Estimates, from a fitted model

Columns: ML-estimated bandgap [eV]; ML-estimated coefficient of thermal conductivity [W/mK]; ML-estimated Young's modulus [GPa]; ML-estimated formation enthalpy [eV/atom]; ML-estimated modulus of compression [GPa]
Ca0.73Sr0.27CrO4: 2.62, 4.35, 74, -2.4, 78
K3Ta2TeS11: 2.09, 0.84, 29, -0.9, 20.6
K0.8Cs0.2TcO4: 3.59, 1.75, 25, -1.8, 20.2
ScMo0.15W0.85N3: 1.71, 7.1, 180, -1.0, 148
Na2GeSe3: 2.39, 0.98, 26, -0.9, 22.5
Hg0.85Cd0.15Se: 0.55, 0.75, 40, -0.29, 54
Al0.8955In0.0995Se0.995B0.01 (P63/mmc): 2.35, 3.96, 43, -0.9, 30.9
C2Ru (Pnnm): 1.51, 62, 410, 0.26, 320